Estimated by a model fitted to DFT

According to estimated DFT-HSE06, the lithium–oxygen complex (Li_Si–O_i) in 4H-SiC (remark: shallow levels aren't counted) has a charge-state transition level (2-/3-) referenced to the VBM of 2.63 eV. According to ML-DFT-HSE06, the hafnium–titanium complex (Hf_Al–Ti_Al) in zincblende AlAs (remark: shallow levels aren't counted) has a charge-state transition level (2+/+) referenced to the VBM of 0.65 eV. At the ML-estimated DFT-HSE06 level, the gallium–beryllium complex (Ga_Si–Be_i) in diamond cubic Si (remark: shallow levels aren't counted) shows a charge-state transition level (+/-) referenced to the VBM of 1.08 eV. According to estimated DFT-HSE06, B on Zr's site next to Ga on Zr's site in monoclinic ZrO2 [P21/c] (remark: shallow levels aren't counted) has a charge-state transition level (0/2-) referenced to the VBM of 1.44 eV.